Approximate values from a learned model.

crystal & symmetry & functional & bulk modulus [GPa] \\
\hline
Zn2Ni2GePbO8 & I-4 & ML-r2SCAN+rVV10 & 158 \\
Sc3ReN4 & Pm-3m & ML-r2SCAN & 253 \\
orthorhombic HfCa$_2$Si$_6$ & C222 & ML-r2SCAN & 82 \\
orthorhombic CsScMnSe$_3$ & Cmcm & ML-r2SCAN & 27.6 \\
Ac12Ni9Ir2Pt & P-62m & ML-r2SCAN & 59 \\
LaYPd4 & F-43m & ML-r2SCAN & 120 \\
Y12CuPt3Rh32 & Pm & ML-r2SCAN & 179 \\
rhombohedral CrSiOS & R3m & ML-r2SCAN+rVV10 & 46.3 \\